Surrogate-model predictions for materials that may not exist (not calculations)

## TaC/CdTe(001)
ML-r²SCAN with HSE06 band edges results
remark: this method failed a lab check
electron barrier: 0.29 eV